## tetragonal LiTl2CuS4 [#82], T/K = 300
ML-r2SCAN+rVV10 results
frequency below which heat is carried (90%): 56.7 cm-1

## TiN(001) on ZrO2(100) (polar orthorhombic hafnia structure)
ML-r2SCAN+rVV10 results
remark: this method failed a lab check
work of adhesion (at most twice the metal's surface energy): 1.47 J/m²

## monoclinic KAsP2O6 [#4]
ML-r2SCAN+SOC results
conduction spin splitting coefficient α: 0.1101 eV Å

## orthorhombic Lu2TiN2 [#58]
ML-r2SCAN+rVV10 results
magnetic moment: 0.000 μB per atom